Estimates, from a fitted model

Columns: ML-estimated band gap [eV]; ML-estimated volume per atom [Å^3]; ML-estimated electronic dielectric constant
Sb$_2$Te$_2$PSe$_8$O$_2$F$_{12}$, 2.35, 20.8, 4.1
Al0.8Pt0.2Te2, 0.72, 29.5, 12
Pr0.66Nd0.34C6N9, 4.11, 14.55, 3.3
CaZn1.9Cd0.1Sb2, 0.27, 25.6, 13
Rb$_2$SrNb$_2$Pb$_2$S$_9$, 1.97, 27.1, 6.3
Ca$_{0.85}$Ba$_{0.15}$HfSi$_2$O$_7$ (C2), 6.95, 12.57, 3.0
NaN$_{15}$, 5.26, 14.93, 2.3
Ge$_{0.6}$Pb$_{0.4}$Se, 0.81, 25.7, 14